Immm Nb3B4(101) on Pnma BaH2(100)
functional: ML-r²SCAN+rVV10 with HSE06 band edges
remark: this method failed a lab check
Schottky barrier to the conduction band: 1.21 eV

a-Zr$_{26.1}$Ta$_{4.7}$Sr$_{2.7}$O$_{66.6}$
functional: ML-r²SCAN+rVV10
remark: a learned potential made the glass
Young's modulus (Y): 124 GPa

AsCrGeO (space group No. 26)
functional: ML-r2SCAN meta-GGA
predicted bandgap: 0.00 eV

CoGaGeNiSn (space group No. 156), (10$\bar{1}$1) facet
functional: ML-DFT (PBEsol)
work function: 4.53 eV